Machine-learning estimates, not calculations

[estimated HSE06] rock-salt MgO, As_Mg-Ca_Mg complex: binding energy with pair and constituents neutral = 0.24 eV
[ML-HSE06] HfZrO4 (Pc), substitutional Lu on the Hf site immediately neighbouring Y occupying one Hf site, an ordered alloy: stabilization energy of the pair in Lu_Hf(0) + Y_Hf(0) → Lu_Hf–Y_Hf(0) = 0.74 eV
[ML-predicted HSE06] α-Al2O3, boron at an aluminum site next to a gallium atom occupying an aluminum site: energy released by the reaction B_Al(+1) + Ga_Al(0) → B_Al–Ga_Al(+1) = 0.13 eV
[surrogate HSE06] rutile GeO2, Nb on Ge's site next to interstitial Ni: binding energy (positive if they attract) (Nb_Ge(+1) + Ni_i(0) → Nb_Ge–Ni_i(+1)) = 0.28 eV
[surrogate HSE06] β-Si3N4, complex of one Sn atom in place of a host Si atom and one I atom in place of a host N atom at nearest-neighbour separation: binding energy of the pair in charge state +2 = 0.07 eV
[ML-predicted HSE06] 4H-SiC, 1NN complex of Sc at a site normally held by Si with the K-on-C substitution: binding energy evaluated at the conduction band's bottom = -1.02 eV
[ML-HSE06] diamond, S_C-Na_i complex: energy lowering upon pairing, S_C(-1) + Na_i(+1) → S_C–Na_i(0) = 2.54 eV
[ML-estimated HSE06] rutile SnO2, Nb substituting for Sn paired with Nb at a Sn site: binding energy of the pair in charge state +2 = -0.18 eV
[ML-estimated HSE06] beta-Ga2O3, Ag in place of one Ga atom paired with a Hf atom occupying a Ga site: complex binding energy with E_F at the host's own trapped hole's level = -0.2 eV
[estimated HSE06] silicon, Se_Si substitutional defect in the first coordination shell of Li at an interstitial site: energy gain upon Se_Si(0) + Li_i(+1) + e⁻ → Se_Si–Li_i(0) = 0.54 eV
[ML-estimated HSE06] zinc-blende GaSb, chlorine replacing an antimony atom paired with gallium replacing an antimony atom: binding energy for Cl_Sb(+1) + Ga_Sb(-2) → Cl_Sb–Ga_Sb(-1) = 0.59 eV
[surrogate HSE06] zinc-blende GaAs, W occupying one Ga site next to a single N atom replacing As: fixed-charge binding energy for N_As(0) + W_Ga(-1) → N_As–W_Ga(-1) = 0.64 eV
[surrogate HSE06] rhombohedral LaAlO3, nearest-neighbor pair of substitutional Mn on the Al sublattice and a F atom occupying an O site: binding energy at E_F = mid-gap = 0.41 eV
[ML-predicted HSE06] hexagonal La2O3, Hf-on-La substitution directly beside an interstitial Cr atom: complex binding energy for total charge +3 = 0.39 eV
[ML-predicted HSE06] 2H-MoS2 (P63/mmc), P on S's site next to Si on Mo's site: binding energy of the -1 complex = 0.43 eV
[ML-HSE06] zinc-blende InP, B on the In site next to Hf in place of one In atom: binding energy (positive if they attract) (B_In(0) + Hf_In(+1) → B_In–Hf_In(+1)) = -0.01 eV